Task: estimate the ML-r²SCAN result for Ba and Np on each other's sites in monoclinic NpBaO3 (No. 12) (charge: 0).
Answer: swap energy ΔE_swap for two nearby atoms 3.40 eV

Q: What does ML-r²SCAN give for Ag and Mn on each other's sites in tetragonal Nb2AgMnLa2O2 (No. 115) (charge: 0)?
A: The swap energy ΔE_swap for two nearby atoms is -0.03 eV.

Task: estimate the ML-r²SCAN result for Pt and Pd on each other's sites in orthorhombic Pt5PdMn2 (No. 55) (charge: 0).
Answer: swap energy ΔE_swap for two nearby atoms 0.22 eV

Task: estimate the ML-r²SCAN result for Be and Mg on each other's sites in tetragonal BeMg4S5 (No. 119) (charge: 0).
Answer: swap energy ΔE_swap for two nearby atoms -0.12 eV

Task: estimate the ML-r²SCAN result for In and Er on each other's sites in hexagonal InZnEr (No. 186) (charge: 0).
Answer: swap energy ΔE_swap for two nearby atoms 3.04 eV

Task: estimate the ML-r²SCAN result for Mg and Y on each other's sites in tetragonal Al3MgYSi2Ge2 (No. 119) (charge: 0).
Answer: swap energy ΔE_swap for two nearby atoms 0.67 eV

Q: What does ML-r2SCAN+rVV10 give for K and Al on each other's sites in K3Al2Sb3 (Cmcm) (charge: 0)?
A: The swap energy ΔE_swap for two nearby atoms is 2.24 eV.

Task: estimate the ML-r²SCAN result for Ga and Sn on each other's sites in tetragonal Sn4GaInK2 (No. 122) (charge: 0).
Answer: swap energy ΔE_swap for two nearby atoms 0.37 eV